Estimated by a model fitted to DFT

* SiC (space group P63mc), Sn migration by the vacancy mechanism, 4H, on C's site, paired with a vacancy of C, charge -1: estimated r2SCAN migration barrier 4.99 eV